{"compound": "trigonal InSiSe3", "space_group": "P-31m", "system": "fluorine substituting for selenium, in the growth that favours it most", "method": "ML-r²SCAN+rVV10 with HSE06 band edges", "remark": "further charges may be stable", "formation energy (E_F = E_g/2) [eV]": 0.6}
{"compound": "CaMn35Ga2B14Pt15", "space_group": "Pnma", "method": "ML-r2SCAN", "enthalpy of formation [eV/atom]": -0.4}
{"compound": "monoclinic In2SnI8", "space_group": "C2/m", "method": "ML-r²SCAN+rVV10", "enthalpy of formation [eV/atom]": -0.6}
{"compound": "cubic Ba6AsPo2", "space_group": "Fm-3m", "system": "(110)-oriented surface", "method": "ML-r²SCAN+rVV10", "work function φ [eV]": 2.4}
{"compound": "triclinic As8H9BrOS", "space_group": "P-1", "method": "ML-r²SCAN+rVV10", "electron effective mass [m_e]": 1.5}
{"compound": "cubic Sc3Pt", "space_group": "F-43m", "method": "ML-PBEsol", "intrinsic resistivity at 300 K [micro-ohm cm]": 292}
{"compound": "high-temperature monoclinic BiPO4", "system": "nitrogen substituting for oxygen", "method": "ML-r²SCAN with HSE06 band edges", "remark": "further charges may be stable", "E(1+/0) - E_VBM [eV]": 0.7}
{"compound": "Sr2ZnAsN", "space_group": "P21/m", "method": "ML-r2SCAN", "ε_∞": 7.6}
{"compound": "tetragonal In4HfN5", "space_group": "I4/m", "system": "(001)-oriented surface", "method": "an ML model of the study of adsorption in HSE06 (starting from r²SCAN+rVV10's structures)", "HSE06-calculated oxygen adsorption energy ΔE_O [eV]": 1.0}
{"compound": "CeS3", "space_group": "P21/m", "method": "ML-HSE06", "ε_∞": 7.3}
{"compound": "monoclinic C12H12N4O7", "space_group": "P2_1", "method": "ML-r²SCAN and r²SCAN+rVV10", "ε_∞": 3.1}
{"compound": "monoclinic LiSiBO4", "space_group": "Pc", "method": "ML-r2SCAN", "ε_∞": 2.6}
{"compound": "hexagonal CrMo2N3", "space_group": "P6_3/mcm", "system": "(11-20)-oriented surface", "method": "ML-r2SCAN", "work function φ [eV]": 4.4}
{"compound": "stack of two GeGaSe monolayers", "method": "ML-r²SCAN+rVV10", "remark": "this method failed a lab check", "work of adhesion (W_ad) [J/m2]": 0.25}
{"compound": "Na2CoF4", "space_group": "Pbam", "system": "Co and Na on each other's sites, charge: 0", "method": "ML-r²SCAN+U", "energy required to interchange two atoms on nearby lattice sites [eV]": 0.7}
{"compound": "a-Ta0.64Ti0.19Sr0.1Sc0.07O2.19", "method": "ML-r2SCAN", "remark": "a learned potential made the glass", "total dielectric constant (electronic + ionic)": 20}
{"compound": "monoclinic C15H22N2", "space_group": "P2_1", "method": "ML-r²SCAN+rVV10", "electron effective mass [m_e]": 5}
{"compound": "tetragonal Li6MgO4", "space_group": "P4_2/nmc", "method": "ML-r2SCAN", "hole effective mass m_h* [m_e]": 4}
{"compound": "Zr2Bi2N", "space_group": "P-3m1", "system": "(0001) surface", "method": "ML-r2SCAN", "r²SCAN adsorption energy of H [eV]": 0.6}
{"compound": "orthorhombic CsYMo2O8", "space_group": "Pccm", "method": "ML-r2SCAN", "bulk modulus B [GPa]": 33}
{"compound": "CoAl/BP (001) interface", "method": "ML-r2SCAN", "interface energy per unit area [J/m2]": 1.7}
{"compound": "Ba0.5Sr0.5HfO3/SrZrO3 on PrScO3(001)", "method": "an ML model of a dielectric-dependent hybrid with spin–orbit coupling", "remark": "this method failed a lab check", "ΔE_v (Ba0.5Sr0.5HfO3 relative to SrZrO3) [eV]": 0.0}
{"compound": "GaAs1−xSbx (x = 0.3125)/GaAs1−xSbx (x = 0.5625) heterostructure, strained to GaAs (001)", "method": "ML-HSE06 with spin–orbit coupling", "remark": "this method failed a lab check", "ΔE_c (GaAs0.4375Sb0.5625 relative to GaAs0.6875Sb0.3125) [eV]": 0.1}
{"compound": "monoclinic LiGe2VO6", "space_group": "P2_1/c", "method": "ML-r²SCAN+U", "electron effective mass [m_e]": 29}